Machine-learning estimates for materials that may not exist (not first-principles results):

At the ML-r²SCAN level, TaMnRh₄ (space group #216) shows an ε2^inter(2 eV) of 30.1.

At the ML-r²SCAN level, ThRhAl₃ (space group #107) shows an ε2^inter(2 eV) of 20.4.

At the ML-r²SCAN level, Cr3MnB8 (space group Pm) shows an ε2^inter(2 eV) of 21.9.

According to ML-r²SCAN, Zr₂Ru₃Au (space group #65) has an ε2^inter(2 eV) of 24.8.

At the ML-r²SCAN level, SrScRuGe2 (space group I-4m2) shows an ε2^inter(2 eV) of 16.5.

According to ML-r²SCAN, RaTi7Ir7Pt7Au (space group Pmm2) has an ε2^inter(2 eV) of 28.4.

According to ML-r²SCAN, Ca₂RhNi₃As₄ (space group #115) has an ε2^inter(2 eV) of 11.0.

At the ML-r²SCAN level, Li₂DyTeS₅ (space group #16) shows an ε2^inter(2 eV) of 4.46.

According to ML-r²SCAN, Ca₅Mg₂In₃Ni₅ (space group #62) has an ε2^inter(2 eV) of 15.7.

At the ML-r²SCAN level, Ti₆ZnIn₂ (space group #12) shows an ε2^inter(2 eV) of 23.0.

At the ML-r²SCAN level, Ti₄Mo₃Zn (space group #156) shows an ε2^inter(2 eV) of 24.9.

At the ML-r2SCAN+rVV10 level, La₄Bi₂PSe (space group #10) shows an ε2^inter(2 eV) of 7.7.

According to ML-r²SCAN, Mg₅Nb₂Ag₄PdAu (space group #5) has an ε2^inter(2 eV) of 18.1.

At the ML-r²SCAN level, TaNbWOs (space group #216) shows an ε2^inter(2 eV) of 38.3.

At the ML-r²SCAN level, In₄PdAgAu₂ (space group #166) shows an ε2^inter(2 eV) of 17.9.

At the ML-r²SCAN level, La7Ir2Te2 (space group Imm2) shows an ε2^inter(2 eV) of 10.3.

According to ML-r²SCAN, NbPdPt₄ (space group #11) has an ε2^inter(2 eV) of 34.8.

At the ML-r²SCAN level, La3Ti4Sb4O2 (space group C2) shows an ε2^inter(2 eV) of 11.5.

According to ML-r²SCAN, Dy₃Si₄Ni₁₃Ir₃Ru₉ (space group #1) has an ε2^inter(2 eV) of 27.3.

At the ML-r²SCAN level, Hf₄VPd₃ (space group #123) shows an ε2^inter(2 eV) of 14.8.

At the ML-r²SCAN level, ScCo₃Ir₂Al₂ (space group #115) shows an ε2^inter(2 eV) of 24.2.

At the ML-r²SCAN level, Ga5PdSi2 (space group Pbam) shows an ε2^inter(2 eV) of 33.0.

According to ML-r²SCAN, Ca₆Mg₈Al₂Ga₁₁ (space group #59) has an ε2^inter(2 eV) of 27.0.

At the ML-r²SCAN level, LaHfMn₈Ga₁₆ (space group #156) shows an ε2^inter(2 eV) of 24.7.

According to ML-r2SCAN+rVV10, PtInSe₄ (space group #71) has an ε2^inter(2 eV) of 12.9.

At the ML-r²SCAN level, Ca₅In₆Sn₄Pd₃Pb₃ (space group #139) shows an ε2^inter(2 eV) of 19.9.

At the ML-r²SCAN level, Ca₃Cu₂Si₃ (space group #63) shows an ε2^inter(2 eV) of 15.9.

At the ML-r²SCAN level, Ta₆PtSn (space group #200) shows an ε2^inter(2 eV) of 34.8.

At the ML-r²SCAN level, Zr₃Ir₂CuMgTi₂ (space group #12) shows an ε2^inter(2 eV) of 22.3.

At the ML-r²SCAN level, Ni₅SiBi (space group #123) shows an ε2^inter(2 eV) of 17.0.

According to ML-r²SCAN, Sr₃Pd₂Au₂Sn₄ (space group #71) has an ε2^inter(2 eV) of 9.8.

At the ML-r²SCAN level, Mn₂Al₈V₄Ga (space group #143) shows an ε2^inter(2 eV) of 21.9.